compound & space group & method & smallest intraband plasma frequency [eV] \\
\hline
Zr-Ti-Rh-Sn compound Zr$_{2}$TiRh$_{4}$Sn$_{4}$ & No. 6 & ML-r²SCAN & 1.59 \\
Te$_{6}$As$_{2}$Pt$_{3}$Au$_{3}$ & No. 189 & ML-r2SCAN+rVV10 & 2.66 \\
Ca5Sn2Au2 & Cmce & ML-r²SCAN & 1.69 \\
HfCr$_{2}$Fe$_{2}$Si$_{2}$B & No. 8 & ML-r²SCAN & 1.41 \\